ML-r²SCAN gives AgScY (I4mm) a lowest plasmon energy ħω_pl of 11.7 eV. ML-r²SCAN predicts that BaCaPd4Si4 (P4/nmm) has a lowest plasmon energy ħω_pl of 13.5 eV. ML-r²SCAN predicts that GaAg2Y3 (P4/mmm) has a lowest plasmon energy ħω_pl of 12.1 eV. ML-r²SCAN predicts that Ru2NbY (Fm-3m) has a lowest plasmon energy ħω_pl of 11.9 eV. ML-r²SCAN gives Y2IrAsC (P4/mmm) a lowest plasmon energy ħω_pl of 15.4 eV. ML-r²SCAN gives Sc5BN4 (I4/m) a lowest plasmon energy ħω_pl of 13.3 eV. ML-r²SCAN gives Y2Mn3Si5 (C2) a lowest plasmon energy ħω_pl of 17.6 eV. ML-r²SCAN predicts that RhAg2CoSr5 (Cmce) has a lowest plasmon energy ħω_pl of 7.5 eV. ML-r²SCAN gives Pt2Ni7In2Tm4 (P4/mbm) a lowest plasmon energy ħω_pl of 13.3 eV. ML-r²SCAN gives Pr5Tl3 (I4/mcm) a lowest plasmon energy ħω_pl of 11.6 eV. ML-r²SCAN predicts that Nb3BP (Cmcm) has a lowest plasmon energy ħω_pl of 21.7 eV. ML-r²SCAN predicts that AgPd9Ti2 (P4/mmm) has a lowest plasmon energy ħω_pl of 8.2 eV.